Machine-learning estimates, not calculations

formula	symmetry	case	method	result
tetragonal zirconia	-	vanadium hopping between interstitial positions, 3+ charge state	estimated r²SCAN	migration barrier 2.23 eV
IGZO	P2/m, no. 10	substitutional Sn impurity at the In site neighboring a substitutional B impurity at the Ga site, alloy in an ordered configuration	ML-predicted HSE06	association energy (positive = bound) for B_Ga (q = 0) + Sn_In (q = +1) → (B_Ga-Sn_In) (q = +1) 0 eV